| formula | symmetry | theory | remark | result |
|---|---|---|---|---|
| orthorhombic Sr5Ga4Te4S7 | Imm2 | ML-r²SCAN+rVV10 | - | predicted electronic band gap 1.66 eV |
| orthorhombic Ge6Te13Pt11 | Cmmm | ML-r²SCAN+rVV10 | - | predicted electronic band gap 0.00 eV |
| TaRh2Pd | I4/mmm | ML-r²SCAN | - | free-carrier plasma frequency 4.69 eV |
| amorphous SiO2/HfO2 with a mixed-oxide dipole layer (75% Ca, 25% Li) | - | ML-r²SCAN | a learned potential made the glass; this method failed a lab check; the HfO2 is largely crystalline | ΔV_th -0.874 V |